# A fitted model's guesses for materials that may not exist (not simulated directly)

## YRh2/AlGaSb2(110) Schottky junction
ML-r2SCAN with HSE06 band edges results
remark: this method failed a lab check
n-type Schottky barrier: 0.37 eV